Machine-learning estimates, not calculations

According to surrogate HSE06, F on O's site next to interstitial K in α-quartz SiO2 (P3221) has a binding energy (positive if they attract) (between neutral defects) of 4.34 eV.
At the surrogate HSE06 level, the first-neighbour pair formed by the Ge-on-C substitution and Ge on the Si sublattice in 4H-SiC shows a binding energy for E_F pinned at mid-gap of -0.1 eV.
At the ML-HSE06 level, P on O's site next to a vacancy of O in o-HfO2 (Pca21) shows a binding energy of the pair in charge state -3 of 0.33 eV.